Formula & Symmetry & Case & Theory & Ionization energy [eV] \\
\hline
K$_4$Pt$_2$GeSi$_9$S$_{24}$(100) slab & P4/n & - & ML-r2SCAN meta-GGA & 4.97 \\
FeO(OH) & Pmn2$_1$ & (110)-oriented surface & ML-r2SCAN+rVV10 & 5.80 \\
In$_2$S$_3$(001) slab & I4$_1$/amd & - & ML-r2SCAN meta-GGA & 6.17 \\
AlNbO$_4$(121) slab & P2/c & - & ML-r2SCAN meta-GGA & 7.53 \\
LiMgSb(110) slab & F$\bar{4}$3m & - & ML-r2SCAN meta-GGA & 4.61 \\
MgTl$_2$SnTe$_3$Se(10$\bar{1}$0) slab & R$\bar{3}$ & - & ML-r2SCAN meta-GGA & 5.01 \\
Ga$_2$O$_3$(100) slab & C2/m & - & ML-r2SCAN+rVV10 & 7.33 \\
Y$_2$Zn$_2$Se$_5$(104) slab & P4$_2$/nmc & - & ML-r2SCAN+rVV10 & 5.55 \\
Cs$_2$Pt(CN)$_4$(332) slab & I4/mcm & - & ML-r2SCAN meta-GGA & 5.47 \\
VP$_2$O$_7$(001) slab & P$\bar{1}$ & - & ML-r2SCAN meta-GGA & 8.00 \\
Cd$_2$Si$_2$As$_3$P(101) slab & C2 & - & ML-r2SCAN+rVV10 & 5.42 \\
Na$_6$WN$_4$(001) slab & P4$_2$/nmc & - & ML-r2SCAN meta-GGA & 2.26 \\
Cs$_6$Pb$_3$SnTe(0001) slab & P6$_3$mc & - & ML-r2SCAN+rVV10 & 1.89 \\
HfTi$_3$O$_8$(101) slab & C222 & - & ML-r2SCAN meta-GGA & 7.18 \\
Ba$_2$CaO$_3$(131) slab & C2/m & - & ML-r2SCAN+rVV10 & 3.39 \\
Cu$_3$B$_7$O$_{13}$I(331) slab & F$\bar{4}$3c & - & ML-r2SCAN meta-GGA & 6.40 \\